Q: What does an ML model of a learned potential give for a-Si31.9Mg3.7La1.1O52N11.4?
A: The specific mass is 2.61 g/cm^3.

Task: estimate the ML model of a learned potential result for amorphous Si51La42Ti7 oxide.
Answer: specific mass 4.25 g/cm^3

Task: estimate the ML model of a learned potential result for a-Sr-Si-Ta-O (cation ratio Sr:Si:Ta = 48:30:22).
Answer: specific mass 4.79 g/cm^3

Q: What does an ML model of a learned potential give for a-Sc-Si-Al-Y-O (cation ratio Sc:Si:Al:Y = 45:37:12:6)?
A: The specific mass is 3.20 g/cm^3.

Q: What does an ML model of a learned potential give for a-S-Ge-Se (17 at.% Ge and 17 at.% Se, balance S)?
A: The specific mass is 2.59 g/cm^3.

Q: What does an ML model of a learned potential give for amorphous As67Se33?
A: The specific mass is 4.38 g/cm^3.

Q: What does an ML model of a learned potential give for a-Si25.8Y9.1Sr3O49.7N12.4?
A: The specific mass is 3.37 g/cm^3.

Q: What does an ML model of a learned potential give for a-Si-La-Ti-O (cation ratio Si:La:Ti = 80:17:3)?
A: The specific mass is 2.90 g/cm^3.

Q: What does an ML model of a learned potential give for a-Si25.1Mg9.6Ti5.2O40.3N19.9?
A: The specific mass is 2.82 g/cm^3.

Task: estimate the ML model of a learned potential result for a-S-Si-Ge (29 at.% Si and 16 at.% Ge, balance S).
Answer: specific mass 2.11 g/cm^3

Task: estimate the ML model of a learned potential result for a-Sb-Ge-As (30 at.% Ge and 18 at.% As, balance Sb).
Answer: specific mass 5.52 g/cm^3

Task: estimate the ML model of a learned potential result for a-Si-Sr-O (cation ratio Si:Sr = 78:22).
Answer: specific mass 2.74 g/cm^3

Task: estimate the ML model of a learned potential result for a-Te-Sb-Ga (19 at.% Sb and 9 at.% Ga, balance Te).
Answer: specific mass 5.85 g/cm^3

Task: estimate the ML model of a learned potential result for a-Se-As-Si-Ge (19 at.% As, 6 at.% Si and 6 at.% Ge, balance Se).
Answer: specific mass 3.92 g/cm^3

Task: estimate the ML model of a learned potential result for a-Te-Se-Ga-Si (18 at.% Se, 12 at.% Ga and 8 at.% Si, balance Te).
Answer: specific mass 5.03 g/cm^3

Task: estimate the ML model of a learned potential result for a-Se-As-Ge (24 at.% As and 8 at.% Ge, balance Se).
Answer: specific mass 4.13 g/cm^3

Task: estimate the ML model of a learned potential result for a-Te-Sb-Se-Si (20 at.% Sb, 12 at.% Se and 11 at.% Si, balance Te).
Answer: specific mass 5.20 g/cm^3

Task: estimate the ML model of a learned potential result for a-Al-Sr-Ti-O (cation ratio Al:Sr:Ti = 84:11:5).
Answer: specific mass 3.16 g/cm^3

Task: estimate the ML model of a learned potential result for a-Si-Al-La-O (cation ratio Si:Al:La = 43:29:28).
Answer: specific mass 3.70 g/cm^3

Task: estimate the ML model of a learned potential result for amorphous Ge37As22S41.
Answer: specific mass 3.70 g/cm^3

Q: What does an ML model of a learned potential give for a-S-As-Ga (18 at.% As and 8 at.% Ga, balance S)?
A: The specific mass is 2.64 g/cm^3.

Q: What does an ML model of a learned potential give for a-Si28.2Al8.4O52N11.4?
A: The specific mass is 2.50 g/cm^3.

Task: estimate the ML model of a learned potential result for a-S-Si-Ga (13 at.% Si and 10 at.% Ga, balance S).
Answer: specific mass 2.06 g/cm^3

Q: What does an ML model of a learned potential give for a-Si28.3La5.7Ti1.4O58.2N6.5?
A: The specific mass is 3.02 g/cm^3.